Rough figures, taken from calculations and perturbed at random.

For the junction between PbHf₀.₇₅Ti₀.₂₅O₃ and PbZr₀.₅Sn₀.₅O₃, (001) orientation, at the in-plane lattice constant of PbZr₀.₅Sn₀.₅O₃, the approximate dielectric-dependent hybrid + spin-orbit coupling valence-band edge of PbHf₀.₇₅Ti₀.₂₅O₃ above that of PbZr₀.₅Sn₀.₅O₃ is about 0.4 eV.
For reference, the approximate r2SCAN+rVV10 with HSE06 band edges conduction-band edge of ZnIn₂Se₄ above that of CdGeAs₂ for tetragonal ZnIn₂Se₄(100) deposited on tetragonal CdGeAs₂(100) is 0.7 eV.
For V_Sn-mediated W_Sn diffusion in rutile SnO₂ (P4₂/mnm, 2- charge state), the activation barrier for 3D migration (upper bound) expected from approximate DFT-r2SCAN is about 5.4 eV.
Applied to the Ga-for-Si substitution at plane 3, site 1 (4-fold coordinated by Si) in a-Ni₀.₅₀Si₀.₅₀-on-Si contact sample 3, approximate HSE06 (VASP, unrelaxed) gives the ΔSBH for electrons as about 0.52 eV.
Within approximate DFT-r2SCAN, the E_m in the (0 1 0) plane (upper bound) for Liᵢ diffusion in polar orthorhombic HfO₂ (Pca2₁, 1+ charge state) comes to 1.6 eV.
Note that the approximate r2SCAN+rVV10 with HSE06 band edges Schottky barrier Φ_p for the cubic CoSi(110)/orthorhombic MoO₃(100) interface (remark: this method failed a lab check: a barrier's change between two metals on one substrate) is 3.02 eV.
Using approximate r2SCAN+rVV10, we find that the separation work for cubic C(100) grown on tetragonal SnF₄(001) is about 0.12 J m⁻².
For the donor ionization energy (+/0) for the Mg-Mg pair (Mg_B–Mg_B) in h-BN (remark: the host may rearrange around Mg_B–Mg_B(+1); Mg_B–Mg_B can rearrange into a lower defect), the approximate DFT-HSE06 value is about 4.4 eV.
The predicted migration barrier for 3D percolation for Cl migration by the interstitial mechanism in SiC (F-43m, 3C, charge +1), using approximate DFT-HSE06, is about 1.5 eV.
This section concerns V_B-mediated Al_B diffusion in zincblende BN (F-43m, 3- charge state), whose migration barrier for 3D percolation in approximate DFT-HSE06 is about 3.01 eV.
Checked the approximate DFT-r2SCAN work of adhesion W_ad for rigid separation for the a-ZrO₂/Re₃Bi interface (remark: a learned potential made the glass) and got 0.15 J m⁻².
Property: interface segregation energy with respect to a bulk-like site in GaN; system: an interstitial copper atom at the interface of Al₀.₂₅Ga₀.₇₅N grown on (0001)-oriented GaN (2.85×10¹⁴ per cm²); approximate DFT-r2SCAN value: -0.11 eV.
Applied to scandium in aluminum at 600 K, approximate DFT-r2SCAN gives the Gibbs free energy of grain boundary segregation as -0.5 eV.
For a system consisting of the Mg-C pair (Mg_Al–C_Al) in sapphire (Al₂O₃), the approximate DFT-HSE06 acceptor ionization energy (0/-) is 5.53 eV.
